Output of a DFT surrogate (not simulated directly).

Sr3Tl5InGa4Au2 (C2/m) by ML-DFT (r2SCAN) → estimated band gap 0.00 eV
W(PO4)F (C2/c) by ML-r2SCAN+U → hole mass 5.1 m_e
V2B3 on ZnS(001) by ML-DFT (r2SCAN) → interface energy 1.85 J/m²
SnSiS glass (atomic ratio Sn:Si:S = 11:25:64) by ML-r2SCAN+rVV10 (remark: a learned potential made the glass) → density 2.49 g/cm³
HfSnS4 (Pmc21) by ML-PBE0 → estimated band gap 1.77 eV
amorphous P62La38 oxide by ML-r2SCAN with HSE06's shift (remark: a learned potential made the glass; this method failed a lab check) → estimated Tauc gap 6.78 eV
B24.8Mg7.6Si7.6O60 glass by ML-r2SCAN+rVV10 (remark: a learned potential made the glass) → density 2.17 g/cm³
SrO2 (I41/amd) by ML-r2SCANh → static dielectric constant 10.3
Sr15S6I20Cl6 (P-1) by ML-r2SCAN and r2SCAN+rVV10 → electronic permittivity 3.57
YCrO3(010) surface (Pnma) by ML-r2SCAN+U → ionization energy 5.05 eV
YCl3 (2L) by ML-r2SCAN+rVV10 (remark: this method failed a lab check) → work of separation 0.149 J/m²
ordered Hf1.5Zr0.5Ni (P4/mmm) by ML-DFT (r2SCAN) → estimated band gap 0.00 eV
Sn28.1In5.2Zn1.4O65.3 glass by ML-r2SCAN+rVV10 (remark: a learned potential made the glass) → density 6.61 g/cm³
K3TmV2O8 (P-3m1) by ML-hybrid DFT (HSE06) → electronic permittivity 3.04
ordered LaIn0.5Ga0.5Se3(10-11) surface (R-3), from the bulk band edges by ML-hybrid DFT (HSE06) → ionization energy 5.91 eV
SrMg(CO3)2 (R-3c), antisite Sr on the Mg sublattice, at the allowed chemical potentials that minimize its formation energy by ML-r2SCAN with HSE06 band edges (remark: further charges may be stable) → formation energy with Fermi level in mid gap 1.36 eV
MgNa2Bi(001) surface (P4/mmm) by ML-r2SCAN+rVV10 → surface energy 0.40 J/m²
BaNi2(PO4)2 (R-3), (01-12) surface, from the bulk band edges by ML-r2SCAN+U → ionization energy 6.80 eV
CoGa15Sb8P8(021) surface (C2) by ML-r2SCAN+rVV10 → surface energy 0.86 J/m²
ZrAsS glass (atomic ratio Zr:As:S = 16:30:54) by ML-r2SCAN with HSE06's shift (remark: a learned potential made the glass; this method failed a lab check) → estimated Tauc gap 1.84 eV
Ba4La4CuPt2 (Cmc21) by ML-DFT (r2SCAN) → plasma frequency 1.57 eV
In0.1875Al0.8125N/Al0.6875Ga0.3125N on GaN(10−10) by ML-HSE06 with spin–orbit coupling (remark: this method failed a lab check) → electron barrier from the first layer into the second 0.45 eV
AsOF3 (P212121) by ML-DFT (r2SCAN) → electron effective mass 0.74 electron masses
single-layer GaTe contacted by VS2 by ML-r2SCAN+rVV10 → unrelaxed work of separation 0.27 J/m²
OSe (P212121) by ML-r2SCAN+rVV10 → hole mass 1.76 m_e
Fm-3m Ag(100) on P4/nmm LaOF(101) by ML-r2SCAN+rVV10 with HSE06 band edges (remark: this method failed a lab check) → electron barrier 3.13 eV
Tl2Ge3PtS9 (P1) by ML-r2SCAN+rVV10 → hole mass 1.86 m_e
Rb8ZrMo6O24 (Ama2) by ML-DFT (r2SCAN) → mean lattice thermal conductivity with one isotope of each element at 300 K by the Boltzmann equation in r2SCAN 0.45 W/(m K)
TeF2 (Pnma) by ML-hybrid DFT (HSE06) → estimated band gap 1.81 eV
Pd(111) on TiSi2(001) (C49 structure) by ML-r2SCAN+rVV10 (remark: this method failed a lab check) → work of separation 4.55 J/m²
TiAl/SiGe(110) by ML-DFT (r2SCAN) → interface energy 0.36 J/m²
amorphous Ge34Si5Se61 by ML-r2SCAN+D3 (remark: a learned potential made the glass) → estimated gap without tail states 1.67 eV